KCO in I4/mmm, nitrogen atom occupying an oxygen lattice site | ML-r2SCAN with HSE06 band edges (remark: further charges may be stable) | transition level above valence band (0/-1) 2.61 eV
La$_6$TeO$_{12}$ in R$\bar{3}$, missing lanthanum atom | ML-r2SCAN with HSE06 band edges (remark: further charges may be stable) | transition level above valence band (0/-1) 1.60 eV
InPS4 in I-4, Mg on In's site | ML-HSE06 (remark: further charges may be stable) | transition level above valence band (0/-1) 0.47 eV
Cu2Ga2OS3 in C2, Cu vacancy | ML-r2SCAN with HSE06 band edges (remark: further charges may be stable) | transition level above valence band (0/-1) 0.10 eV
AcBN$_2$ in P$\bar{1}$, silicon atom occupying a nitrogen lattice site | ML-r2SCAN with HSE06 band edges (remark: further charges may be stable) | transition level above valence band (0/-1) 1.71 eV
LaInTe$_2$ in R3m, nickel atom occupying an indium lattice site | ML-HSE06 (remark: further charges may be stable) | transition level above valence band (0/-1) 0.19 eV
TeO$_2$ in Pbca, arsenic atom occupying a tellurium lattice site | ML-r2SCAN+rVV10 with HSE06 band edges (remark: further charges may be stable) | transition level above valence band (0/-1) 1.08 eV
Zr2CrO4(PO4)2 in Pbcn, Ru on O's site | ML-r2SCAN with HSE06 band edges (remark: further charges may be stable) | transition level above valence band (0/-1) 3.16 eV
Sr$_3$Al$_3$Ge$_2$SbO$_{14}$ in P321, indium atom occupying a germanium lattice site | ML-HSE06 (remark: further charges may be stable) | transition level above valence band (0/-1) 1.30 eV
RbNa2BO3 in Pmmn, N on O's site | ML-DD-RSH-CAM (remark: further charges may be stable) | transition level above valence band (0/-1) 5.13 eV
Na6CdCl8 in Fm-3m, O on Cl's site | ML-HSE06 (remark: further charges may be stable) | transition level above valence band (0/-1) 2.69 eV
Na$_6$Hf$_2$O$_7$ in C2/c, carbon atom occupying a hafnium lattice site | ML-r2SCAN+rVV10 with HSE06 band edges (remark: further charges may be stable) | transition level above valence band (0/-1) 4.10 eV
ZnSn2O5 in Cmcm, Er on Sn's site | ML-HSE06 (remark: further charges may be stable; 4f levels left out) | transition level above valence band (0/-1) 0.60 eV
Ga$_3$FeN$_4$ in P$\bar{4}$3m, magnesium atom occupying an iron lattice site | ML-HSE06 (remark: further charges may be stable) | transition level above valence band (0/-1) 0.24 eV
SiSeS in C2/m, Ga on Se's site | ML-HSE06 (remark: further charges may be stable) | transition level above valence band (0/-1) 2.17 eV
BaAg$_2$GeS$_4$ in I222, nitrogen atom occupying a germanium lattice site | ML-HSE06 (remark: further charges may be stable) | transition level above valence band (0/-1) 0.34 eV